# Values estimated by a neural network for real and hypothetical materials

melt-quenched amorphous antimony-tellurium-selenium (29 at.% Sb, 34 at.% Te and 37 at.% Se); ML-r2SCAN+rVV10 (remark: a learned potential made the glass); formation energy relative to the pure elements: -0.06 eV atom⁻¹
amorphous Mg58N42 at 2.187 g/cm³; ML-r2SCAN+rVV10 (remark: a learned potential made the glass); formation energy relative to the pure elements: -0.82 eV atom⁻¹
melt-quenched amorphous cobalt-hydrogen (86 at.% Co and 14 at.% H, ρ = 2.428 g/cm³); ML-r2SCAN+rVV10 (remark: a learned potential made the glass); formation energy relative to the pure elements: 0.27 eV atom⁻¹
melt-quenched amorphous gallium-germanium-arsenic-selenium (23 at.% Ga, 27 at.% Ge, 15 at.% As and 35 at.% Se); ML-r2SCAN+rVV10 (remark: a learned potential made the glass); formation energy relative to the pure elements: -0.24 eV atom⁻¹
amorphous Al55Si42C3 oxide; ML-r2SCAN+rVV10 (remark: a learned potential made the glass); formation energy relative to the pure elements: -3.04 eV atom⁻¹
melt-quenched amorphous Ti-Al-Ta-O (cation ratio Ti:Al:Ta = 47:38:15); ML-r2SCAN+rVV10 (remark: a learned potential made the glass); formation energy relative to the pure elements: -3.22 eV atom⁻¹
melt-quenched amorphous arsenic-selenium-sulfur (46 at.% As, 23 at.% Se and 31 at.% S); ML-r2SCAN+rVV10 (remark: a learned potential made the glass); formation energy relative to the pure elements: -0.03 eV atom⁻¹
melt-quenched amorphous nickel-carbon-hydrogen (37 at.% Ni, 33 at.% C and 30 at.% H, ρ = 2.298 g/cm³); ML-r2SCAN+rVV10 (remark: a learned potential made the glass); formation energy relative to the pure elements: 0.33 eV atom⁻¹
melt-quenched amorphous Zr-Sn-Si-Al-O (cation ratio Zr:Sn:Si:Al = 34:33:21:12); ML-r2SCAN+rVV10 (remark: a learned potential made the glass); formation energy relative to the pure elements: -2.77 eV atom⁻¹
melt-quenched amorphous In-Al-Zn-Sn-O (cation ratio In:Al:Zn:Sn = 57:26:11:6); ML-r2SCAN+rVV10 (remark: a learned potential made the glass); formation energy relative to the pure elements: -2.13 eV atom⁻¹
amorphous Zn81Ti13Ge6 oxide; ML-r2SCAN+rVV10 (remark: a learned potential made the glass); formation energy relative to the pure elements: -1.87 eV atom⁻¹
melt-quenched amorphous Ti-Zn-Ge-O (cation ratio Ti:Zn:Ge = 34:34:32); ML-r2SCAN+rVV10 (remark: a learned potential made the glass); formation energy relative to the pure elements: -2.28 eV atom⁻¹